Neither calculated nor measured, every value below is a machine-learned model's estimate of what the named method would find. Some random noise has been added.

In this work, the relaxed interfacial work of separation for Sn(100) deposited over 3/4 ML of O on B-ended ScB2(11-21) (aluminium diboride structure) (remark: this method has passed no lab check, and failed one on pairs that react) at the ML-predicted r2SCAN+rVV10 level is 0.79 J/m².
We report the ML-predicted HSE06 defect-pair binding energy for the nearest-neighbour pair of a single Hf adatom and Br on the S sublattice in monolayer WS2 (remark: all defects neutral) as 3.16 eV.
The table lists the ML-predicted HSE06 neutral complex binding energy for a complex of substitutional La on the B site and a single Ta atom replacing B at nearest-neighbour separation in BN (P63/mmc) as 1.72 eV.
Note on Cu(111) in contact with LiF(110) (rock salt structure) across an interface containing B at an areal density of 2.7 nm^-2 (remark: not checked against measurements): work of separation (relaxed, with the impurity staying on whichever surface gives the lower energy) with ML-predicted r2SCAN is 0.8 J/m2.
The energy of segregation (dopant at the optimal interface site minus dopant in the semiconductor) that ML-predicted r2SCAN assigns to substitutional Sn on the Si site located at the Si(001)/BaGe6 boundary (remark: an idealized interface) is -1.0 eV.
At the ML-predicted r2SCAN level, the relaxed work of separation for Nb(110) bonded to NbO(110) (niobium monoxide structure) with 5.0e14 O atoms per square centimetre in between (remark: not checked against measurements) is 2.6 J/m².
Checked the ML-predicted r2SCAN segregation energy (minimum dopant energy over interface sites minus its energy within the semiconductor) for an interstitial N atom at an interface site in the Sn/Ge(111) stack (remark: an idealized interface) and got -1.7 eV.
Using ML-predicted r2SCAN+rVV10, we find that the separation energy per unit area (after relaxation, impurity kept on the side that minimizes the energy) for the interface between Ce(111) and MoB(110) (α-MoB structure) containing 5.4 atoms of O per square nanometre (remark: this method has passed no lab check, and failed one on pairs that react) is 2.1 J/m2.
Note that the ML-predicted HSE06 binding energy (separated minus paired, all defects neutral) for Br on the O sublattice directly beside interstitial Nb in θ-Al2O3 is -0.5 eV.
For the Cu3Au(111)/Co-ended CoSi(111) (FeSi structure) stack with an amount of Al equivalent to 0.44 ML between the layers (remark: this method has passed no lab check, and failed one on pairs that react), the ML-predicted r2SCAN+rVV10 relaxed adhesion energy (work per area to split the interface, minimized over which surface keeps the impurity) is about 3.0 J/m2.
In the case of Mo on Si(111) with one Pd atom in an interstitial position at the interface (remark: an idealized interface), the interface segregation energy from ML-predicted r2SCAN is about -1.8 eV.
For an interstitial H atom at the buried interface of Ga-covered SiGe(001) (remark: an idealized interface), the ML-predicted r2SCAN bulk-to-interface transfer energy (dopant energy at the best interface site minus that in the semiconductor) is -0.91 eV.
Note that the ML-predicted HSE06 total binding energy (fully separated minus clustered, neutral charge states throughout) for a cluster of one Bi and one C substituted next to a vacancy in Ge is 2.01 eV.
We report the ML-predicted r2SCAN interface segregation energy for C substituting for Si in the interfacial region of HfRh/Si(111) (remark: an idealized interface) as -0.42 eV.
The ML-predicted r2SCAN+rVV10 data give the work of separation for Au(111) on MoN-ended MoN(11-20) (δ-MoN structure) with 7.2 atoms of C per square nanometre trapped beneath the film (remark: this method has passed no lab check, and failed one on pairs that react) as about 2.0 J/m².
